Wherever a method is named below, the value is a machine-learned estimate of what it would give, not a calculation or measurement. Some random noise has been added.

Applied to a Bi substitutional on Ge paired with interstitial Nb in zinc-blende Si0.5Ge0.5 (long-range-ordered alloy), ML-HSE06 gives the complex binding energy (energy cost of separating the pair) for neutral pair from neutral constituents as about 0.1 eV.
The entry for a pair made of O-site Se and Ti-site Sr (Se_O–Sr_Ti) in rutile TiO2 (P42/mnm, #136) records the ML-HSE06 binding energy for neutral defects (energy released on pairing) as 1.23 eV.
The ML-HSE06 result for the binding energy of the complex for neutral pair from neutral constituents (energy released on pairing) of the V_{F}-Pd_{i} associate in fluorite calcium fluoride is 2.52 eV.
The table lists the ML-HSE06 binding energy Eb for neutral pair from neutral constituents (energy released on pairing) for a nearest-neighbor Ni_Si–Nb_Ge pair in zinc-blende Si0.5Ge0.5 (ordered alloy structure) as 1.93 eV.
The ML-HSE06 prediction for the interstitial detachment energy (cost of moving the added interstitial far from the cluster, all species neutral) of the Nb_i defect trapped by a single Te3V defect in diamond-cubic Ge (Fd-3m) is about 1.4 eV.
With ML-r²SCAN, the bulk-to-interface transfer energy (dopant energy at the best interface site minus that in the semiconductor) for an interstitial chlorine atom at the buried interface of Pt2Ge-covered germanium(100) (remark: an idealized interface) is -1.1 eV.
For the F-O pair (F_i–O_i) in zinc-blende aluminum arsenide (#216), we find the ML-HSE06 binding energy (neutral pair from neutral constituents, positive = bound) to be 1.1 eV.
This section concerns the ruthenium aluminide (110)-on-vanadium carbide (001) interface carrying 5.2e14 magnesium atoms per square centimetre (remark: not checked against measurements), whose work of separation in ML-r²SCAN is about 1.1 J m-2.
For reference, the ML-HSE06 association energy (positive means attraction) for neutral defects for the Br-Cl pair (Br_O–Clᵢ) in wurtzite beryllium oxide (No. 186) is 4.4 eV.
ML-HSE06 binding energy (positive if they attract) (between neutral defects) for an interstitial Cl atom next to Cd substituting for Al (Cl_i–Cd_Al) in θ-Al2O3: 1.8 eV.
Here the binding energy (positive if they attract) (between neutral defects) for Cu on Ti's site next to interstitial Cu in rutile TiO2 (P42/mnm) is given by ML-HSE06 as 3.1 eV.
Turning to an interface holding 5.0e14 atoms/cm² of chlorine between titanium nitride (001) and osmium dioxide (110) (remark: this method has passed no lab check, and failed one on pairs that react), the ML-r²SCAN+rVV10 relaxed work of adhesion amounts to about 1.37 J m-2.
The association energy for neutral pair from neutral constituents (energy released on pairing) obtained with ML-HSE06 for a vacancy–Se defect pair (V_{As}–Se_{As}) in CuAu-I ordered In0.5Ga0.5As (an ordered alloy) is about 0.7 eV.
